Estimates for ideal, clean interfaces

Calculations on a Sc2S3(001)/Rb2PtS2(001) junction with ML-r2SCAN+rVV10 yield an interfacial work of separation of 0.45 J m⁻².

With ML-r2SCAN+rVV10, we obtain for Pnma YAlO3(110) on R-3 ZnTiO3(0001) an interfacial work of separation of 1.83 J m⁻².

With ML-r2SCAN+rVV10, we obtain for P6/mmm VB2(10-11) on Cmcm YGe3(010) an interfacial work of separation of 2.75 J m⁻².

With ML-r2SCAN+rVV10, we obtain for a LaS(100)/Ti2GaN(0001) junction an interfacial work of separation of 2.07 J m⁻².